Estimates, from a fitted model

Columns: ML-estimated effective mass of electrons [m₀]; ML-estimated thermal conductivity [W/m·K]; ML-estimated highest zone-centre phonon frequency [cm-1]
ScGaZn3O6 = 0.338 11.5 668
Cd1.1155Ca0.0345In1.7Sn0.15O4 = 0.221 4.36 645
Ca6Hg3Ge3N8 = 0.375 2.74 712
Pb0.9Sn0.1I2 = 0.354 0.489 117
Ba0.7Ge0.3Te = 0.57 0.70 170
Zn0.8Mg0.2Se = 0.156 4.39 307
Pb0.74Sn0.26Se = 0.0484 1.35 47.0
Sn3S4 = 0.57 1.13 311
Fe0.8832Mg0.0368Cr2S4 = 0.98 2.89 384
Bi2Se1.6S1.4 = 0.199 0.86 243
BrF = 1.85 1.32 485
Na6NiSe4 = 2.50 1.36 260
Hg0.81Be0.19Se = 0.0432 0.76 457
FeEuMgO4 (R-3m) = 7.4 5.9 664